Estimates for ideal, clean interfaces

orthorhombic MgB₇ (011) with a tetragonal CuInSe₂ (101) overlayer / ML-predicted r2SCAN+rVV10 / work of separation 1.8 J/m²
WC-type ZrTe (112̄0) with an orthorhombic ScGe (001) overlayer / ML-predicted r2SCAN+rVV10 / work of separation 1.4 J/m²
film of CuZn (110) on B-terminated Mo₂B (001) / ML-predicted r2SCAN+rVV10 (remark: this method has passed no lab check, and failed one on pairs that react) / work of separation 3.2 J/m²
cubic CdS (100) with a C15 YRh₂ (100) overlayer / ML-predicted r2SCAN+rVV10 (remark: this method failed a lab check: work of separation) / work of separation 2.2 J/m²
Fm-3m YSb(100) on R-3m Ti8C5(01-12) / ML-predicted r2SCAN+rVV10 / work of separation 2 J/m²
cubic GaN (110) with an orthorhombic Cs₂P₃ (111) overlayer / ML-predicted r2SCAN+rVV10 / work of separation 0.5 J/m²
L12 NbRh₃ (110) with a cubic MgAu (110) overlayer / ML-predicted r2SCAN+rVV10 / work of separation 3.1 J/m²
cubic Cu₃Au (111) with a hcp Os (0001) overlayer / ML-predicted r2SCAN+rVV10 / work of separation 4.2 J/m²
β-Mn-type Mo₃Al₂C (100) with a cubic PtAl (100) overlayer / ML-predicted r2SCAN+rVV10 / work of separation 3.3 J/m²
orthorhombic ZrTe₅ (010) with a hexagonal NiAs (101̄1) overlayer / ML-predicted r2SCAN+rVV10 / work of separation 0.7 J/m²
orthorhombic CaNb₂O₄ (011) with a tetragonal Mo₅Si₃ (110) overlayer / ML-predicted r2SCAN+rVV10 (remark: this method failed a lab check: work of separation) / work of separation 2.6 J/m²
rhombohedral KLaO₂ (0001) with a C15 PrMg₂ (100) overlayer / ML-predicted r2SCAN+rVV10 (remark: this method failed a lab check: work of separation) / work of separation 0.3 J/m²
cubic PbTiO₃ (100) with a hexagonal Nb₂AlC (0001) overlayer / ML-predicted r2SCAN+rVV10 (remark: this method failed a lab check: work of separation) / work of separation 3.3 J/m²
tetragonal GeO₂ (110) with a trigonal SrMg₂N₂ (0001) overlayer / ML-predicted r2SCAN+rVV10 / work of separation 1.6 J/m²
film of Pt₃Sn (111) on CaMoO₄ (112) / ML-predicted r2SCAN+rVV10 (remark: this method failed a lab check: a work of adhesion's change between two substrates) / work of separation 0.7 J/m²
α-Cr₂O₃ (0001) with a trigonal BaMg₂Sb₂ (0001) overlayer / ML-predicted r2SCAN+rVV10 / work of separation 2.6 J/m²